Machine-learning estimates for materials that may not exist (not first-principles results).

We ran ML-r2SCAN with HSE06 band edges on Cd at an interstitial site in ZnF₂ (P4₂/mnm, No. 136) (in the growth that favours it most) (remark: further charges may be stable) and found that its defect formation energy of the +2 charge state for E_F at the valence band edge is -4.96 eV.